- AmZrO₃ (Pnma, orthorhombic), Nb_Zr defect: ML-r2SCAN with HSE06 band edges (remark: further charges may be stable) (-/0) acceptor level above the valence band 1.5 eV
- In₄GaGeBiO₁₁ (R3m, rhombohedral), Sn_In defect: ML-HSE06 (remark: further charges may be stable) (-/0) acceptor level above the valence band 3.1 eV
- half-Heusler DyPdBi, vanadium atom occupying a bismuth lattice site: ML-HSE06 (remark: further charges may be stable; 4f levels left out) (-/0) acceptor level above the valence band 0.0 eV
- Cu2CdGeSe2S2 (Fmm2), V on Cd's site: ML-HSE06 (remark: further charges may be stable) (-/0) acceptor level above the valence band 1.6 eV
- MgGaIO₆ (P4₂nm, tetragonal), v_Mg defect: ML-r2SCAN+rVV10 with HSE06 band edges (remark: further charges may be stable) (-/0) acceptor level above the valence band 1.1 eV
- Al₂SbAs (I4̄2d, tetragonal), Si_Al defect: ML-HSE06 (remark: further charges may be stable) (-/0) acceptor level above the valence band 1.7 eV
- BaAgSeF (P4/nmm, tetragonal), K_Ba defect: ML-HSE06 (remark: further charges may be stable) (-/0) acceptor level above the valence band 0.0 eV
- Li₂AgNbSi₄O₁₂ (P2₁, monoclinic), Al_Si defect: ML-r2SCAN with HSE06 band edges (remark: further charges may be stable) (-/0) acceptor level above the valence band 1.4 eV